Surrogate-model predictions

- Hf2MnN3 in P-3m1, No. 164: ML-r²SCAN ρ(300 K) 68 μΩ cm
- AlFeMgTe4Tl in C2/m, No. 12: ML-r²SCAN+rVV10 hole effective mass 2.2 mₑ
- LiClS4·H2S in C2/c, No. 15: ML-HSE06 electronic dielectric constant 3.7
- NiRuScY in P4mm, No. 99: ML-r²SCAN free-carrier plasma frequency 4.0 eV
- amorphous S42Si9Sb10Se39: ML-r²SCAN+D3 (remark: a learned potential made the glass) estimated bandgap energy with band tails omitted 1.7 eV
- amorphous B0.62Zn0.38O1.31: ML-r²SCAN (remark: a learned potential made the glass) static dielectric constant ε0 7.1
- amorphous Hf0.57La0.34Ta0.09O1.875: ML-r²SCAN+rVV10 (remark: a learned potential made the glass) energy of formation ΔEf -3.7 eV atom⁻¹
- film of TaNi3 (010) (Pmmn) on HfSiO4 (101) (I4_1/amd): ML-r²SCAN+rVV10 with HSE06 band edges (remark: this method failed a lab check) n-SBH 3.1 eV
- (010)-oriented C3Mo5Ta surface in C2/m, No. 12: an ML model of the study of adsorption in HSE06+D4 (starting from r²SCAN's structures) nitrogen adsorption energy E_ads at the HSE06-D4 level -2.0 eV
- AlC2Mo4Zn in P-6m2, No. 187: ML-r²SCAN shear elastic modulus 116 GPa
- Pm-3m CoGa(111) on Fm-3m K2S(111): ML-r²SCAN+rVV10 with HSE06 band edges (remark: this method failed a lab check) n-SBH 0.6 eV
- Rb2BiSbO4 in C2, (100) surface: ML-r²SCAN+rVV10 γ_surf 0.3 J/m2
- InAlP (56.25% In)/AlGaAs (6.25% Al), pseudomorphic on GaAs(001): ML-HSE06 + spin-orbit coupling (remark: this method failed a lab check) CBM of the second layer relative to the first layer -0.2 eV
- amorphous Al0.82Ta0.18O1.68: ML-HSE06 (remark: a learned potential made the glass) estimated electronic band gap taking tail states into account 5.1 eV
- Al4CoLaPt2 in R-3m, No. 166: ML-r²SCAN shear elastic modulus 66 GPa
- amorphous HfSiO4 with a Sc3Bi overlayer: ML-r²SCAN (remark: a learned potential made the glass) unrelaxed interfacial separation energy per unit area 2.3 J/m2
- ZrTi2Ru3O9 in P-62m: ML-r²SCAN+U+rVV10 formation energy -2.3 eV atom⁻¹
- ML SnS2 in contact with TiSe2: ML-r²SCAN+rVV10 with HSE06 band edges (remark: this method failed a lab check) n-SBH 0.5 eV
- copper zinc silicon sulfide in P2_1/m, No. 11: ML-DD-RSH-CAM with r²SCAN's spin-orbit coupling estimated bandgap 2.9 eV
- AlGaSe4Sr in C2, No. 5: ML-r²SCAN+rVV10, quasi-harmonic to first order average linear CTE at 300 K (r2SCAN) 14 10⁻⁶/K
- LaAlGe3 in R-3m: ML-r²SCAN shear elastic modulus 38 GPa
- (001)-oriented Cl6Ge2KTl surface in C2/c, No. 15: ML-r²SCAN+rVV10 γ_surf 0.2 J/m2
- magnesium zirconate in C2/m, No. 12: ML-r²SCAN estimated bandgap 4.5 eV
- (011)-oriented Rh8SbTe2 surface in Immm, No. 71: ML-r²SCAN electron work function 4.5 eV